Machine-learning estimates, not calculations

## potassium hexafluorosilicate (110) [Fm-3m] on top of molybdenum disulfide (0001) [R3m]
ML-r²SCAN+rVV10 results
interface separation energy: 0.2 J m-2

## nickel monosilicide (111) [Pnma] on top of platinum(111) [Fm-3m]
ML-r²SCAN+rVV10 results
interface separation energy: 4.5 J m-2

## cesium hexafluorogermanate (110) [Fm-3m] on top of KSmS2(10-14) [R-3m]
ML-r²SCAN+rVV10 results
interface separation energy: 0.4 J m-2

## yttrium platinum antimonide (110) [F-43m] on top of molybdenum ditelluride (0001) [P63/mmc]
ML-r²SCAN+rVV10 results
interface separation energy: 0.6 J m-2

## erbium(0001) [P63/mmc] on top of Cu3Al(100) [Pmmn]
ML-r²SCAN+rVV10 results
interface separation energy: 3.1 J m-2

## yttrium diboride (10-11) [P6/mmm] on top of hafnium monosilicide (110) [Pnma]
ML-r²SCAN+rVV10 results
interface separation energy: 2.7 J m-2

## YZn(110) [Pm-3m] on top of PdCoO2(01-12) [R-3m]
ML-r²SCAN+rVV10 results
interface separation energy: 3.2 J m-2

## P63/mmc Ti3SiC2(0001) on P63/mcm Sc5Ge3(0001)
ML-r²SCAN+rVV10 results
interface separation energy: 3.4 J m-2

## Cmcm HfSi2(010) on Fm-3m MgS(100)
ML-r²SCAN+rVV10 results
remark: this method failed a lab check: work of separation
interface separation energy: 1.8 J m-2

## strontium stannate (010) [Pnma] on top of lead titanate (110) [Pm-3m]
ML-r²SCAN+rVV10 results
interface separation energy: 1.6 J m-2

## TiRu(100) [Pm-3m] on top of platinum digermanide (110) [Pnnm]
ML-r²SCAN+rVV10 results
interface separation energy: 3.7 J m-2

## lutetium tantalate (010) [P2/c] on top of tellurium(10-10) [P3121]
ML-r²SCAN+rVV10 results
interface separation energy: 0.2 J m-2

## Pbcn V2C(111) on P63/mmc Hf2S(10-12)
ML-r²SCAN+rVV10 results
interface separation energy: 4 J m-2

## P6/mmm YB2(10-11) on Fm-3m LiF(100)
ML-r²SCAN+rVV10 results
remark: this method failed a lab check: work of separation
interface separation energy: 0.6 J m-2

## Y3Ge5(010) [Fdd2] on top of V2MoO8(010) [Cmm2]
ML-r²SCAN+rVV10 results
remark: this method failed a lab check: work of separation
interface separation energy: 2.2 J m-2

## Pm-3m LaSn3(110) on P-6m2 ZrTe(11-20)
ML-r²SCAN+rVV10 results
interface separation energy: 1.6 J m-2